Surrogate-model predictions

beta-Si3N4 in P63/m, complex of aluminum on the silicon site and antimony substituting for silicon / ML-predicted HSE06 / binding energy (positive if they attract) (between neutral defects) 4.17 eV
baddeleyite-type HfO2, S substituting for O and the Na interstitial side by side / estimated HSE06 (remark: shallow levels aren't counted) / ε(+1/0) referenced to the valence band edge 5.3 eV
CuAu-type InGaAs2, nearest-neighbor pair of a V_As vacancy and aluminum substituting for indium, an ordered alloy / surrogate HSE06 / defect-pair binding energy for Al_In(0) + v_As(+1) → Al_In–v_As(+1) -0.13 eV
GaSb in F-43m, Ba migration by the interstitial mechanism, zinc-blende, charge +2 / ML-r2SCAN / hopping barrier for long-range diffusion 1.38 eV
beta-Ga2O3 in C2/m, nearest-neighbour configuration of one Ni atom in an interstitial position and one Sr atom in place of a host Ga atom / ML-predicted HSE06 (remark: shallow levels aren't counted) / thermodynamic charge transition level (+1/0) from the valence band 3 eV
4H-SiC, H_i-Ni_i complex / ML-HSE06 (remark: shallow levels aren't counted) / ε(+2/+1) above the valence band maximum 0.03 eV
Si2N2O in Cmc21, S migration by the interstitial mechanism, orthorhombic, charge +2 / ML-estimated HSE06 / migration barrier 0.95 eV
zinc-blende GaAs, nearest-neighbour pair of Cu substituting for Ga and F on the As sublattice / ML-predicted HSE06 / binding energy in the neutral charge state 2.78 eV
tetragonal SrTiO3 in I4/mcm, Hf occupying one Ti site adjacent to one N atom in place of a host O atom / surrogate HSE06 / reaction energy gain for Hf_Ti(0) + N_O(+4) → Hf_Ti–N_O(+4) -0.12 eV
CaF2 in Fm-3m, Hf hopping via vacancies, fluorite-type, on Ca's site, paired with a vacancy of Ca, charge 0 / ML-estimated r2SCAN / kinetic barrier to long-range diffusion 2.87 eV
ZnS in F-43m, Zr migration by the interstitial mechanism, zinc-blende, charge +1 / ML-predicted r2SCAN / energy barrier for diffusion (excluding formation) 1.26 eV
diamond cubic Si, Au_Si-Pd_Si pair / estimated HSE06 / binding energy when E_F lies at mid-gap 1.51 eV
h-BN in P63/mmc, C on the B sublattice next to one Co atom in an interstitial position / ML-HSE06 (remark: shallow levels aren't counted) / -1/-2 ionization level above the VBM 5.43 eV
Y3Al5O12, Cd atom at an interstitial site with charge +2, garnet / ML-estimated r2SCAN / rate-limiting migration barrier 0.71 eV
wurtzite ZnO, N occupying one O site with a single Te atom replacing O as its nearest neighbour / surrogate HSE06 / binding energy for N_O(-1) + Te_O(0) → N_O–Te_O(-1) 0.1 eV
wurtzite GaN, Sb substituting for Ga directly beside a single N vacancy / ML-estimated HSE06 (remark: shallow levels aren't counted) / transition level above valence band (+1/0) 3.15 eV